# Surrogate-model predictions

We ran an ML model of a dielectric-dependent hybrid + SOC on the β-(Al0.75Ga0.25)2O3/β-AlIn0.5Ga0.5O3 heterojunction, pseudomorphic on β-Ga2O3(010) (remark: this method failed a lab check) and found that its electron barrier from the first layer into the second is -1.44 eV.

When Ba0.5Pb0.5SnO3/BaZr0.25Ti0.75O3 on PbHf0.25Ti0.75O3(001) is calculated with an ML model of a dielectric-dependent hybrid + SOC (remark: this method failed a lab check), the electron barrier from the first layer into the second is 0.16 eV.

When the AgNbO3/AgTaO3 heterojunction, pseudomorphic on PrScO3(001) is calculated with an ML model of a dielectric-dependent hybrid + SOC (remark: this method failed a lab check), the electron barrier from the first layer into the second is 0.77 eV.

When the β-(Al0.125Ga0.875)2O3/β-Al0.75In0.5Ga0.75O3 heterojunction, pseudomorphic on β-Al0.5In0.25Ga1.25O3(−201) is calculated with an ML model of a dielectric-dependent hybrid + SOC (remark: this method failed a lab check), the electron barrier from the first layer into the second is 0.10 eV.

When La0.5Bi0.5ScO3/Y0.5Bi0.5ScO3 on SrGeO3(001) is calculated with an ML model of a dielectric-dependent hybrid + SOC (remark: this method failed a lab check), the electron barrier from the first layer into the second is 0.46 eV.

When the SrHfO3/LaScO3 heterojunction, pseudomorphic on PrScO3(001) is calculated with an ML model of a dielectric-dependent hybrid + SOC (remark: this method failed a lab check), the electron barrier from the first layer into the second is 0.32 eV.

When the SrZr0.25Sn0.75O3/KTaO3 heterojunction, pseudomorphic on LaInO3(001) is calculated with an ML model of a dielectric-dependent hybrid + SOC (remark: this method failed a lab check), the electron barrier from the first layer into the second is -1.08 eV.

We ran an ML model of a dielectric-dependent hybrid + SOC on the PbSnO3/LaScTe3 heterojunction, pseudomorphic on SrSnO3(001) (remark: this method failed a lab check) and found that its electron barrier from the first layer into the second is 0.64 eV.

When the β-AlGaO3/β-(Al0.75In0.25)2O3 heterojunction, pseudomorphic on β-Lu2O3(010) is calculated with an ML model of a dielectric-dependent hybrid + SOC (remark: this method failed a lab check), the electron barrier from the first layer into the second is -0.13 eV.

We ran an ML model of a dielectric-dependent hybrid + SOC on the SrHfO3/La0.5Bi0.5Al0.25Sc0.75O3 heterojunction, pseudomorphic on BaTiO3(001) (remark: this method failed a lab check) and found that its electron barrier from the first layer into the second is -1.30 eV.

We ran an ML model of a dielectric-dependent hybrid + SOC on the LaAl0.75Sc0.25O3/PbTiO3 heterojunction, pseudomorphic on K0.5Ag0.5Ta0.75Sb0.25O3(001) (remark: this method failed a lab check) and found that its electron barrier from the first layer into the second is -2.46 eV.

We ran an ML model of a dielectric-dependent hybrid + SOC on CaSnO3/SrSn0.5Ti0.5O3 on K0.5Na0.5Ta0.75Nb0.25O3(001) (remark: this method failed a lab check) and found that its electron barrier from the first layer into the second is 0.80 eV.

We ran an ML model of a dielectric-dependent hybrid + SOC on YAl0.25Lu0.75O3/CaSnO3 on SrTiO3(001) (remark: this method failed a lab check) and found that its electron barrier from the first layer into the second is -2.58 eV.

When K0.5Na0.5Ta0.5Nb0.5O3/Y0.5Bi0.5ScO3 on K0.5Ag0.5Ta0.75Sb0.25O3(001) is calculated with an ML model of a dielectric-dependent hybrid + SOC (remark: this method failed a lab check), the electron barrier from the first layer into the second is 1.66 eV.

We ran an ML model of a dielectric-dependent hybrid + SOC on the β-(Al0.375Ga0.625)2O3/β-(Al0.75Ga0.25)2O3 heterojunction, pseudomorphic on β-Ga2O3(001) (remark: this method failed a lab check) and found that its electron barrier from the first layer into the second is 0.64 eV.

When the Sr0.5Pb0.5ZrO3/YAl0.5Lu0.5O3 heterojunction, pseudomorphic on Ba0.5Sr0.5ZrO3(001) is calculated with an ML model of a dielectric-dependent hybrid + SOC (remark: this method failed a lab check), the electron barrier from the first layer into the second is 1.57 eV.

When the NaSbO3/Sr0.5Pb0.5ZrO3 heterojunction, pseudomorphic on SrTiO3(001) is calculated with an ML model of a dielectric-dependent hybrid + SOC (remark: this method failed a lab check), the electron barrier from the first layer into the second is 2.53 eV.

We ran an ML model of a dielectric-dependent hybrid + SOC on the Ba0.5Sr0.5Hf0.25Ti0.75O3/NaSbO3 heterojunction, pseudomorphic on Ba0.5Pb0.5TiO3(001) (remark: this method failed a lab check) and found that its electron barrier from the first layer into the second is -1.36 eV.

When the YScO3/K0.5Ag0.5NbO3 heterojunction, pseudomorphic on KNbO3(001) is calculated with an ML model of a dielectric-dependent hybrid + SOC (remark: this method failed a lab check), the electron barrier from the first layer into the second is -3.45 eV.

When the β-(Al0.375Ga0.625)2O3/β-Al1.5In0.25Ga0.25O3 heterojunction, pseudomorphic on β-Al1.25Ga0.75O3(010) is calculated with an ML model of a dielectric-dependent hybrid + SOC (remark: this method failed a lab check), the electron barrier from the first layer into the second is 0.13 eV.

When the PbZrO3/CaHfO3 heterojunction, pseudomorphic on PbSnO3(001) is calculated with an ML model of a dielectric-dependent hybrid + SOC (remark: this method failed a lab check), the electron barrier from the first layer into the second is 2.06 eV.

When β-Al1.5In0.25Ga0.25O3/β-Al0.5In0.25Ga1.25O3 on β-AlGaO3(010) is calculated with an ML model of a dielectric-dependent hybrid + SOC (remark: this method failed a lab check), the electron barrier from the first layer into the second is -0.77 eV.

We ran an ML model of a dielectric-dependent hybrid + SOC on the PbZrO3/BaHf0.75Sn0.25O3 heterojunction, pseudomorphic on KTa0.75Nb0.25O3(001) (remark: this method failed a lab check) and found that its electron barrier from the first layer into the second is 1.97 eV.

We ran an ML model of a dielectric-dependent hybrid + SOC on the BiAl0.25Sc0.75O3/K0.5Ag0.5SbO3 heterojunction, pseudomorphic on Sr0.5Pb0.5Hf0.75Ge0.25O3(001) (remark: this method failed a lab check) and found that its electron barrier from the first layer into the second is -2.52 eV.